OPbPr2 [#129]; ML-DFT-r2SCAN; isochoric specific heat at 298 K: 0.188 J/(g K)
CCoEr [#131]; ML-DFT-r2SCAN; cohesive energy: 6.00 eV/atom